Estimates from a network trained on simulations for real and hypothetical materials (not simulated directly).

ordered LaSc<sub>4</sub>Al<sub>1.5</sub>In<sub>0.5</sub>Ga<sub>2</sub> (space group R3m) by ML-r2SCAN meta-GGA -> absorption of a small sphere in water (700 to 1350 nm) 4.42 μm²/μm³
Os<sub>14</sub>NiFe (space group P-6m2) by ML-r2SCAN meta-GGA -> absorption of a small sphere in water (700 to 1350 nm) 2.98 μm²/μm³
SrY<sub>2</sub>Zn<sub>4</sub>Si<sub>4</sub> (space group R-3) by ML-r2SCAN meta-GGA -> absorption of a small sphere in water (700 to 1350 nm) 3.77 μm²/μm³
Ga<sub>5</sub>CuIn<sub>3</sub> (space group P6<sub>3</sub>/mcm) by ML-r2SCAN meta-GGA -> absorption of a small sphere in water (700 to 1350 nm) 1.08 μm²/μm³
Sc<sub>3</sub>MgAu<sub>2</sub> (space group P-3m1) by ML-r2SCAN meta-GGA -> absorption of a small sphere in water (700 to 1350 nm) 8.26 μm²/μm³
CaSc (space group Cmcm) by ML-r2SCAN meta-GGA -> absorption of a small sphere in water (700 to 1350 nm) 6.32 μm²/μm³
Cu<sub>2</sub>CaAu<sub>4</sub>Sn<sub>3</sub> (space group P-4m2) by ML-r2SCAN meta-GGA -> absorption of a small sphere in water (700 to 1350 nm) 4.32 μm²/μm³
LiNb<sub>4</sub>Se<sub>8</sub> (space group Pmna) by ML-r2SCAN meta-GGA -> absorption of a small sphere in water (700 to 1350 nm) 3.22 μm²/μm³
Zr3Ni2Ir7 (space group R-3m) by ML-r2SCAN meta-GGA -> absorption of a small sphere in water (700 to 1350 nm) 3.14 μm²/μm³
RhNb<sub>2</sub>S<sub>4</sub> (space group Imm2) by ML-r2SCAN meta-GGA -> absorption of a small sphere in water (700 to 1350 nm) 5.73 μm²/μm³
Hf<sub>4</sub>RhAg (space group P4/mmm) by ML-r2SCAN meta-GGA -> absorption of a small sphere in water (700 to 1350 nm) 5.29 μm²/μm³
ScHfSr4Rh2 (space group P-3) by ML-r2SCAN meta-GGA -> absorption of a small sphere in water (700 to 1350 nm) 9.2 μm²/μm³